Predictions of a model fitted to DFT for real and hypothetical materials (not simulated directly)

We ran ML-r²SCAN on amorphous Si49Sr35Ti16 oxynitride with 18% N (remark: a learned potential made the glass) and found that its formation energy is -2.78 eV/atom.
When amorphous Si70Al27La3 oxynitride with 36% N is calculated with ML-r²SCAN (remark: a learned potential made the glass), the formation energy is -2.24 eV/atom.
We ran ML-r²SCAN on amorphous Al59Sb22Ti19 oxynitride with 33% N (remark: a learned potential made the glass) and found that its formation energy is -2.17 eV/atom.
When aluminum magnesium lanthanum silicon oxide glass (Al₀.₆₅Mg₀.₁₇La₀.₁₂Si₀.₀₆O₁.₄₄₅) is calculated with ML-r²SCAN (remark: a learned potential made the glass), the formation energy is -3.16 eV/atom.
We ran ML-r2SCAN+D3 on amorphous As24Ge13Sb6Se57 (remark: a learned potential made the glass) and found that its formation energy is -0.09 eV/atom.
We ran ML-r²SCAN on Si-La-Mg-O glass (cation ratio Si:La:Mg = 94:3:3) (remark: a learned potential made the glass) and found that its formation energy is -2.94 eV/atom.
When amorphous Sb67Ti33 oxynitride with 29% N is calculated with ML-r²SCAN (remark: a learned potential made the glass), the formation energy is -1.60 eV/atom.
We ran ML-r²SCAN on silicon yttrium aluminum oxide glass (Si₀.₅₅Y₀.₃Al₀.₁₅O₁.₇₇₅) (remark: a learned potential made the glass) and found that its formation energy is -3.22 eV/atom.
When amorphous Al51Mg34Ge15 oxide is calculated with ML-r²SCAN (remark: a learned potential made the glass), the formation energy is -2.87 eV/atom.
When silicon aluminum scandium oxide glass (Si₀.₄Al₀.₃₅Sc₀.₂₅O₁.₇) is calculated with ML-r²SCAN (remark: a learned potential made the glass), the formation energy is -3.17 eV/atom.
When yttrium silicon magnesium oxide glass (Y₀.₅₂Si₀.₃₆Mg₀.₁₂O₁.₆₂) is calculated with ML-r²SCAN (remark: a learned potential made the glass), the formation energy is -3.40 eV/atom.
We ran ML-r2SCAN+D3 on amorphous Ge8Sb16S76 (remark: a learned potential made the glass) and found that its formation energy is -0.09 eV/atom.
When aluminum lanthanum tantalum silicon oxide glass (Al₀.₄₃La₀.₂₆Ta₀.₂₄Si₀.₀₇O₁.₇₇₅) is calculated with ML-r²SCAN (remark: a learned potential made the glass), the formation energy is -3.28 eV/atom.
We ran ML-r²SCAN on Al-Si-Sc-O glass (cation ratio Al:Si:Sc = 81:16:3) (remark: a learned potential made the glass) and found that its formation energy is -3.11 eV/atom.
We ran ML-r²SCAN on silicon yttrium lanthanum oxide glass (Si₀.₃₇Y₀.₃₂La₀.₃₁O₁.₆₈₅) (remark: a learned potential made the glass) and found that its formation energy is -3.47 eV/atom.
We ran ML-r2SCAN+D3 on S-Sc-Sb glass (21 at.% Sc and 4 at.% Sb, balance S) (remark: a learned potential made the glass) and found that its formation energy is -0.67 eV/atom.